Machine-learned estimates follow: all values approximate what the named method would give, and none is a calculation or measurement. Some random noise has been added.

If you need the pairing energy (> 0 is attractive) for neutral pair from neutral constituents for the Al_i–Zn_Ge center in zinc-blende Si0.5Ge0.5 (compositionally ordered alloy), surrogate HSE06 gives about 2.37 eV.
Evaluating the binding energy E_b (neutral pair from neutral constituents, > 0 is attractive) for a Mg atom occupying a Si lattice site neighboring S in an interstitial position (Mg(Si)–S(i)) in zinc-blende SiGe (an ordered alloy) with surrogate HSE06 gives 1.39 eV.
Note that the surrogate HSE06 total binding energy for a single AsZnV defect in Si (remark: all defects neutral) is about 3.5 eV.
Modelling the defect in Si-I made by adding interstitial Au to the Sb3V complex with surrogate HSE06, one finds that the neutral-interstitial binding energy is 3.70 eV.
Surrogate HSE06 puts the complex binding energy for neutral defects (positive = bound) for the Ba–H complex (Ba_Si–H_i) in Si at 2.22 eV.
If surrogate HSE06 is used for the defect in diamond cubic Si made by adding F at an interstitial site to a monovacancy with two In substituted in its first shell (remark: all defects neutral), the resulting stepwise interstitial binding energy is 2.6 eV.
The short answer is that the surrogate HSE06 trapping energy (energy released when the neutral cluster binds one more neutral interstitial) for one B atom in an interstitial position attached to a vacant site bordered by three Ge in substitutional positions in diamond cubic Si (Fd-3m, No. 227) is 7.21 eV.
As for an extra O atom between lattice sites attached to the vacancy-dopant cluster Be2V in Si, the trapping energy (energy released when the neutral cluster binds one more neutral interstitial) with surrogate HSE06 comes out at 2.6 eV.
Property: capture energy (drop in energy on adding one neutral interstitial to the neutral cluster); system: the defect in diamond cubic Si (Fd-3m) made by adding Au at an interstitial site to the dopant-decorated vacancy GaV; surrogate HSE06 value: 5.48 eV.
When a Sc(Si)-Re(Si) pair in elemental silicon (Si) is treated with surrogate HSE06, the binding energy (positive if they attract) (between neutral defects) is 2.0 eV.
For a single Al4V defect in Si, the surrogate HSE06 total complex binding energy (summed formation energies of the neutral constituents minus that of the neutral cluster) is 4.6 eV.
